# Predictions of a model fitted to DFT for real and hypothetical materials (not simulated directly)

Formula; Space group; System; Functional; Result
MgGaOSCl; P3̄m1; -; ML-r2SCAN meta-GGA; electron band mass 0.35 m_e
intermetallic NaAuZn₂; Cmcm; neutral Na monovacancy (VNa), Na-rich; ML-r2SCAN meta-GGA; E_form 1.18 eV